# A fitted model's guesses for known or invented materials

When monolayer SnS2 on Cd(10-10) is calculated with ML-r2SCAN+rVV10 with HSE06 band edges (remark: this method failed a lab check), the barrier height ΦBn is 0.1 eV.
When the MoSi2(110)–single-layer GaTe interface is calculated with ML-r2SCAN+rVV10 with HSE06 band edges (remark: this method failed a lab check), the barrier height ΦBn is 0.5 eV.